Estimates, from a fitted model

Specification: ML-estimated highest phonon frequency of LaSe2O, 513 cm⁻¹
Specification: ML-estimated highest phonon frequency of TeAuC2, 1769 cm⁻¹
Specification: ML-estimated highest phonon frequency of GdCr3(FeO3)4, 761 cm⁻¹